Estimates for ideal, clean interfaces

According to ML-predicted r2SCAN+rVV10, P-3m1 MgI2(0001) on I4/mmm Sr4As2O(101) has an ideal work of separation of 0.29 J/m².
According to ML-predicted r2SCAN+rVV10, Nb2B3(010)/TiAlN2(001) [rock salt (100)] has an ideal work of separation of 2.88 J/m².
At the ML-predicted r2SCAN+rVV10 level, RhTe(10-11)/NbAs(101) shows an ideal work of separation of 2.25 J/m².
According to ML-predicted r2SCAN+rVV10, Fm-3m Cu(111) on Pm-3m HoMg(110) has an ideal work of separation of 2.83 J/m².
According to ML-predicted r2SCAN+rVV10, As(0001)/ZrPtGe(001) has an ideal work of separation of 1.33 J/m².
At the ML-predicted r2SCAN+rVV10 level, MgCl2(0001)/MgRh2O4(111) shows an ideal work of separation of 0.52 J/m².
According to ML-predicted r2SCAN+rVV10, AuBr(001)/PbS(111) has an ideal work of separation of 0.21 J/m².
According to ML-predicted r2SCAN+rVV10, Pm-3n W(110) on Fm-3m LaSe(100) has an ideal work of separation of 2.17 J/m².
At the ML-predicted r2SCAN+rVV10 level, Fm-3m TiN(100) on R-3c InF3(01-12) (remark: this method failed a lab check: work of separation) shows an ideal work of separation of 1.24 J/m².
At the ML-predicted r2SCAN+rVV10 level, Ba2HfS4(001)/CdO(100) shows an ideal work of separation of 0.6 J/m².
At the ML-predicted r2SCAN+rVV10 level, Re(0001)/B13C2(0001) shows an ideal work of separation of 5.76 J/m².
At the ML-predicted r2SCAN+rVV10 level, MoP(0001)/Ti2O(0001) shows an ideal work of separation of 5.38 J/m².
According to ML-predicted r2SCAN+rVV10, Fm-3m DyH2(110) on Fd-3m LiZn(111) has an ideal work of separation of 1.19 J/m².
According to ML-predicted r2SCAN+rVV10, R-3m Sr2NBr(0001) on P63mc ZnS(0001)B has an ideal work of separation of 0.25 J/m².
According to ML-predicted r2SCAN+rVV10, NdHg(110)/Co2AlSi2(0001) has an ideal work of separation of 2.47 J/m².
According to ML-predicted r2SCAN+rVV10, SrHCl(001)/GaAs(110) has an ideal work of separation of 0.21 J/m².
At the ML-predicted r2SCAN+rVV10 level, CuPN2(101)/NaRhO2(10-14) shows an ideal work of separation of 1.39 J/m².
At the ML-predicted r2SCAN+rVV10 level, YB12(110)/Mg2Si(110) (remark: this method failed a lab check: work of separation) shows an ideal work of separation of 2.23 J/m².
According to ML-predicted r2SCAN+rVV10, ZrAl3(001)/Nb4AlC3(0001) has an ideal work of separation of 4.4 J/m².
At the ML-predicted r2SCAN+rVV10 level, P-62m Pd2Si(10-10) on P42/mnm MoO2(100) shows an ideal work of separation of 1.33 J/m².
According to ML-predicted r2SCAN+rVV10, Fe(110)/ZrNi3(10-10) has an ideal work of separation of 4.34 J/m².
According to ML-predicted r2SCAN+rVV10, As2Te3(001)/In4Sn3O12(100) has an ideal work of separation of 0.73 J/m².
According to ML-predicted r2SCAN+rVV10, cubic PbTiO3(100)/CaCd2P2(10-11) has an ideal work of separation of 0.77 J/m².
At the ML-predicted r2SCAN+rVV10 level, Cu(111)/V2MoO8(010) (remark: this method failed a lab check: work of separation) shows an ideal work of separation of 1.42 J/m².